Approximate values: calculated results with some random noise added.

For reference, the approximate r2SCAN segregation energy at the deepest site for lithium in molybdenum at 600 K is about -0.8 eV.
As for indium in tungsten at 750 K, the segregation energy at the deepest site with approximate r2SCAN comes out at about -2.0 eV.
Evaluating the segregation energy at the deepest site for titanium in tungsten at 800 K with approximate r2SCAN gives about 0.06 eV.
In approximate r2SCAN, the segregation energy at the deepest site associated with iodine in palladium at 600 K is -1.2 eV.
The approximate r2SCAN result for the segregation energy at the deepest site of sulfur in palladium at 700 K is about -1.50 eV.
Based on approximate r2SCAN, the segregation energy at the deepest site for Ir in hcp Co at 750 K is estimated at about -0.24 eV.
Estimated segregation energy at the deepest site for scandium in copper at 850 K (approximate r2SCAN): about -1.6 eV.
The approximate r2SCAN functional places the segregation energy at the deepest site for indium in titanium at 750 K at -0.1 eV.
For the segregation energy at the deepest site for Ir in Pd at 400 K, the approximate r2SCAN value is about -0.51 eV.
For cadmium in tungsten at 550 K, the approximate r2SCAN segregation energy at the deepest site is -1.79 eV.
Result for Mg in Pt at 500 K, approximate r2SCAN level, segregation energy at the deepest site: -0.51 eV.
Question: For Sn in Rh at 400 K, what is the segregation energy at the deepest site in approximate r2SCAN? Answer: -0.50 eV.
